It is well established that the ML-estimated volume per atom of Tl5H6PbN4ClO2 is 16.0 Å³.
For comparison, GaH (space group Fm-3m) has an ML-estimated bulk modulus of 25.6 GPa.
TlSbSeS (RT): ML-estimated band gap = 1.24 eV
Assume the ML-estimated thermal conductivity of GaSiTe3 is 0.94 W/(m K).
As a reference point, Na2VH8F5 has an ML-estimated volume per atom of 10.21 Å³/atom.
The ML-estimated refractive index of KLiV0.06Cr0.94O4, for what it's worth, is 1.76.
Hint: ScPd4O has an ML-estimated θ_D of 280 K.
Y3O4 sample notes — ML-estimated thermal conductivity k should be 15.3 W/mK.